Surrogate-model predictions

| Crystal | Symmetry | Case | Functional | Migration barrier [eV] |
|---|---|---|---|---|
| bulk 2H-WS$_{2}$ | - | interstitial Cl diffusion, charge state +1 | surrogate r2SCAN | 0.86 |
| rutile SnO$_{2}$ | - | interstitial vanadium diffusion, charge state +2 | ML-r2SCAN | 1.13 |
| ZrO2 | P42/nmc | W migration by the interstitial mechanism, tetragonal, charge +2 | ML-predicted r2SCAN | 2.13 |
| zinc-blende GaAs | - | interstitial I diffusion, charge state +1 | estimated r2SCAN | 1.12 |
| ZnS | F-43m | Ge migration by the vacancy mechanism, zinc-blende, on Zn's site, paired with a vacancy of Zn, charge -2 | surrogate r2SCAN | 1.62 |
| rutile GeO$_{2}$ | - | V$_{\mathrm{O}}$-mediated S$_{\mathrm{O}}$ diffusion, charge state 0 | ML-predicted r2SCAN | 3.62 |
| rhombohedral LaAlO$_{3}$ | - | interstitial N diffusion, charge state +5 | ML-HSE06 | 2.22 |
| fcc Rh | - | interstitial F diffusion | estimated r2SCAN | 0.72 |
| rhombohedral YOF | - | V$_{\mathrm{Y}}$-mediated W$_{\mathrm{Y}}$ diffusion, charge state -2 | surrogate r2SCAN | 3.32 |
| zircon-type ZrSiO$_{4}$ | - | interstitial Ti diffusion, charge state 0 | estimated r2SCAN | 0.41 |
| 4H-SiC | - | interstitial Co diffusion, charge state -1 | surrogate r2SCAN | 1.86 |
| zinc-blende CdTe | - | V$_{\mathrm{Te}}$-mediated N$_{\mathrm{Te}}$ diffusion, charge state +1 | ML-r2SCAN | 1.5 |
| diamond-cubic Ge | - | interstitial Hf diffusion, charge state +1 | ML-HSE06 | 1.91 |
| wurtzite ZnO | - | interstitial Fe diffusion, charge state +3 | ML-r2SCAN | 0.85 |
| wurtzite GaN | - | V$_{\mathrm{Ga}}$-mediated W$_{\mathrm{Ga}}$ diffusion, charge state -3 | ML-predicted r2SCAN | 2.53 |
| wurtzite BeO | - | interstitial Ti diffusion, charge state 0 | ML-estimated r2SCAN | 1.18 |
| diamond-cubic Si | - | interstitial Ru diffusion, charge state +1 | estimated HSE06 | 1.03 |
| rock-salt ZrN | - | interstitial B diffusion | surrogate r2SCAN | 1.68 |
| Ta | Im-3m | F migration by the interstitial mechanism, bcc | estimated r2SCAN | 0.8 |
| bulk 2H-MoS$_{2}$ | - | interstitial Ru diffusion, charge state 0 | ML-predicted HSE06 | 1.4 |
| polar orthorhombic HfO$_{2}$ | - | interstitial Cu diffusion, charge state -1 | ML-predicted r2SCAN | 1.22 |
| zinc-blende GaSb | - | interstitial Au diffusion, charge state +1 | ML-predicted HSE06 | 0.35 |
| zinc-blende BAs | - | V$_{\mathrm{B}}$-mediated Ge$_{\mathrm{B}}$ diffusion, charge state 0 | estimated r2SCAN | 3.82 |
| rhombohedral LiTaO$_{3}$ | - | interstitial Cu diffusion, charge state 0 | surrogate r2SCAN | 0.84 |
| θ-Al$_{2}$O$_{3}$ | - | V$_{\mathrm{Al}}$-mediated Lu$_{\mathrm{Al}}$ diffusion, charge state -3 | surrogate HSE06 | 2.74 |
| fcc Ir | - | V$_{\mathrm{Ir}}$-mediated F$_{\mathrm{Ir}}$ diffusion | surrogate r2SCAN | 1.52 |
| GaP | F-43m | Sn migration by the interstitial mechanism, zinc-blende, charge +2 | estimated r2SCAN | 1.36 |
| anatase TiO$_{2}$ | - | interstitial Ge diffusion, charge state +2 | ML-HSE06 | 1.14 |
| Ga2O3 | C2/m | Nb migration by the vacancy mechanism, β-phase, on Ga's site, paired with a vacancy of Ga, charge -2 | ML-estimated r2SCAN | 2.49 |
| bixbyite Y$_{2}$O$_{3}$ | - | interstitial B diffusion, charge state +3 | estimated r2SCAN | 2 |
| bixbyite Sc$_{2}$O$_{3}$ | - | interstitial W diffusion, charge state +2 | surrogate r2SCAN | 2.31 |
| rock-salt MgO | - | V$_{\mathrm{O}}$-mediated P$_{\mathrm{O}}$ diffusion, charge state -1 | ML-estimated r2SCAN | 4.78 |